Estimated by a model fitted to DFT

an Ir(110)/CoGa(110) stack was studied in ML-r2SCAN+rVV10, where its separation work equals 4.91 J m⁻².
a Pt(110)/Sc2C(01-11) stack was studied in ML-r2SCAN+rVV10, where its separation work equals 4.36 J m⁻².
a Zr5Te4(110)/HfIr3(100) stack was studied in ML-r2SCAN+rVV10, where its separation work equals 2.84 J m⁻².
Within ML-r2SCAN+rVV10, a Cu15Si4(100)/MoSi2(001) stack is found to have a separation work of 2.81 J m⁻².